Surrogate-model predictions

Task: estimate the surrogate r²SCAN+rVV10 result for a film of niobium monoxide (110) on calcium chloride (110) (remark: this method failed a lab check: work of separation).
Answer: work of separation 0.92 J/m²

Task: estimate the surrogate r²SCAN+rVV10 result for a film of titanium carbide (100) on Pt₃Ge(211).
Answer: work of separation 2.86 J/m²

Q: What does surrogate r²SCAN+rVV10 give for C2/c Nb2O5(100) on Pnma LaGaO3(110)?
A: The work of separation is 1.59 J/m².

Task: estimate the surrogate r²SCAN+rVV10 result for a film of dimolybdenum carbide (010) on LaMg₃(111).
Answer: work of separation 3.66 J/m²

Q: What does surrogate r²SCAN+rVV10 give for a film of SrMg(100) on nickel fluoride (100) (remark: this method failed a lab check: work of separation)?
A: The work of separation is 0.99 J/m².

Q: What does surrogate r²SCAN+rVV10 give for P63/mmc Mg(0001) on P63mc AlN(0001)B (remark: this method failed a lab check: work of separation)?
A: The work of separation is 2.16 J/m².

Task: estimate the surrogate r²SCAN+rVV10 result for a film of palladium silicide (0001) on tungsten disulfide (0001) (remark: this method failed a lab check: work of separation).
Answer: work of separation 0.96 J/m²

Q: What does surrogate r²SCAN+rVV10 give for a film of terbium monotelluride (100) on TaMoN(001)?
A: The work of separation is 1.15 J/m².

Task: estimate the surrogate r²SCAN+rVV10 result for a film of magnesium stannide (111) on orthorhombic barium titanate (100).
Answer: work of separation 1.4 J/m²

Task: estimate the surrogate r²SCAN+rVV10 result for Pnma Co2Si(101) on Cmcm NbB(010).
Answer: work of separation 5.25 J/m²

Task: estimate the surrogate r²SCAN+rVV10 result for P63/mmc Tc(10-10) on Fd-3m HfMo2(110).
Answer: work of separation 5.11 J/m²

Q: What does surrogate r²SCAN+rVV10 give for a film of lanthanum tristannide (111) on CaIn₂P₂(0001) (remark: this method failed a lab check: work of separation)?
A: The work of separation is 1.81 J/m².